Estimates only: a machine-learned model predicted what each named method would give, and no value below is a calculation or measurement. Some random noise has been added.

For a system consisting of an interstitial Cu atom as a nearest neighbour of the Sb_Ge substitutional defect in Ge (remark: all defects neutral), the estimated HSE06 defect-defect binding energy is about 0.0 eV.
In this work, the binding energy (separated minus paired, all defects neutral) for the centre in bulk 2H-MoS2 resulting from the capture of interstitial Li by a vacancy left by a missing Mo atom at the estimated HSE06 level is 1.9 eV.
The estimated r2SCAN value of the energy of segregation (dopant at the optimal interface site minus dopant in the semiconductor) for an interstitial Mo atom in the interfacial region of amorphous Sc0.9Hf0.1O1.55/Si(001) (remark: an idealized interface; a learned potential made the glass) is about 0.2 eV.
Next is Ru(0001) deposited over 7.3e14 atoms/cm² of B on delafossite-type PdCoO2(01-12) (remark: not checked against measurements), where estimated r2SCAN puts the relaxed separation work (lower of the values for leaving the impurity on the film or on the substrate) at 2.2 J/m2.
Evaluating the dopant segregation energy (best interface site relative to the semiconductor interior, negative if the interface is preferred) for As at a site normally held by Si at an interface site in the HfZn2/Si(110) stack (remark: an idealized interface) with estimated r2SCAN gives about -0.64 eV.
The attachment energy (one extra neutral interstitial joining a neutral cluster, positive if bound) that estimated HSE06 assigns to Mn at an interstitial site added to a vacancy whose nearest neighbours include one Sn in Ge (Fd-3m) is 3.05 eV.
Q: What is the estimated r2SCAN dopant segregation energy (positive if the dopant prefers the semiconductor interior to every interface site) for one Be atom in place of a host Si atom sitting between the Ti3Cu4 (relaxed from COD 1525233) film and the Si(110) surface (remark: an idealized interface)? A: -1.6 eV.
For SiGe with substitutional Ga on the Ge site sitting right next to the Na_i defect, the neutral-pair binding energy (positive when the pair is more stable than its separate neutral parts) at the estimated HSE06 level of theory is 1.5 eV.
For reference, the estimated r2SCAN interfacial dopant segregation energy for the W_i defect at the Er5Si3 (Mn5Si3 type)/SiGe(001) interface (remark: an idealized interface) is -2.6 eV.
With the estimated r2SCAN+rVV10 functional, the work of separation (relaxed, with the impurity staying on whichever surface gives the lower energy) for the Sn(100)/PtSi(210) (MnP structure) interface with an amount of H equivalent to 1.17 ML (remark: this method has passed no lab check, and failed one on pairs that react) works out to 0.6 J/m².
Note on Se occupying one Ge site at the boundary between Ge(110) and a film of LaSi (remark: an idealized interface): bulk-to-interface transfer energy (dopant energy at the best interface site minus that in the semiconductor) with estimated r2SCAN is -3.23 eV.
[estimated HSE06] The attachment energy (one extra neutral interstitial joining a neutral cluster, positive if bound) for the defect in Si (Fd-3m) made by adding the O interstitial to the dopant-decorated vacancy Se2V is 3.0 eV.
Applied to interstitial S at the interface between V3Sn and Si(110) (remark: an idealized interface), estimated r2SCAN gives the segregation energy (minimum dopant energy over interface sites minus its energy within the semiconductor) as -2.46 eV.
Applied to a vacant Mo site and substitutional Ta on the Mo site in adjacent positions in the monolayer MoSe2 lattice, estimated HSE06 gives the defect binding energy (pair and separate parts all uncharged, positive means bound) as 0.4 eV.
At the estimated HSE06 level, the neutral-pair binding energy for substitutional Pt on the Ge site and one Ag atom in place of a host Ge atom in adjacent positions in the Ge (Fd-3m) lattice is 0.1 eV.
With exchange and correlation described by estimated r2SCAN, the impurity-modified work of separation for V(110) in contact with polar orthorhombic hafnia-type ZrO2(110) across an interface containing O at a dose of 2.7e14 cm^-2 (remark: not checked against measurements) is about 2.0 J/m².
